Neural-network predictions (not first-principles results):

Task: estimate the ML-r²SCAN+rVV10 with HSE06 band edges result for Si replacing S (Si_S) in Cd3Se2S (space group Cc, monoclinic) (Δμ at the growth limit of lowest defect ΔH_f) (remark: further charges may be stable).
Answer: formation energy with Fermi level in mid gap 2.89 eV